Surrogate-model predictions for real and hypothetical materials.

ML-r²SCAN+U run on La3O4Te (P4/mmm, no. 123) finished: plasma frequency ωp = 2.5 eV
ML-r²SCAN run on PtIrZnMn3 (P63/mmc, no. 194) finished: plasma frequency ωp = 2.9 eV
ML-r²SCAN run on Pd3Hf2Zn (I-42m, no. 121) finished: plasma frequency ωp = 3.5 eV
ML-r²SCAN run on Sn6PdSr2 (Amm2, no. 38) finished: plasma frequency ωp = 4.4 eV
ML-r²SCAN run on GaRh2Y3 (P4/mmm, no. 123) finished: plasma frequency ωp = 4.3 eV
ML-r²SCAN run on Ga2CdZn2AlLa2 (P42/mmc, no. 131) finished: plasma frequency ωp = 4.0 eV
ML-r²SCAN run on AlNi8Sc3 (R3m, no. 160) finished: plasma frequency ωp = 2.7 eV
ML-r²SCAN+rVV10 run on Y6Sb5S (C2/m, no. 12) finished: plasma frequency ωp = 3.0 eV